Estimates, from a fitted model

For each compound: ML-estimated high-frequency dielectric constant; ML-estimated fusion temperature [K]; ML-estimated coefficient of thermal conductivity [W/(m K)]; ML-estimated Debye temperature [K]; ML-estimated forbidden gap [eV]
S1 Sn2 Te4 Y2 | 15 1300 0.73 202 0.61
H2 Sn1 | 5.7 300 7.4 191 3.6
Ag2PbI2Br2 | 5.6 640 0.197 102 2.3
Al0.64In0.1248Ga0.0052B0.23N | 4.4 2000 7.7 794 4.5
Br2 Cu1 H4 O2 (Pmna) | 3.3 500 2.18 225 2.6
O4 Y2 Zn1 | 3.6 2200 6.1 463 4.7
SBr2 (sulfur dibromide) | 4.8 340 1.50 126 2.6
Lu0.093Zr0.837Se2 (P-3m1) | 10 1600 3.76 216 1.0
Y2Te3 (yttrium(III) telluride) | 9 1800 1.69 207 1.1
Cd2 Si1 | 17 850 7.4 273 0.51
MnGa0.15Gd1.85Te4 (R-3m) | 10 1500 1.05 182 0.9
Co1 H3 Rb1 | 3.9 720 4.37 252 2.2
Al2FeS4 | 5.9 1500 2.80 366 1.9
B6 O13 Rb3 V1 | 2.6 1100 2.00 387 3.0
Ba2 Gd12 O22 Zn2 | 4.2 2200 1.65 371 5.0
Ge2 S4 Sb2 Se1 | 11 820 0.85 226 1.5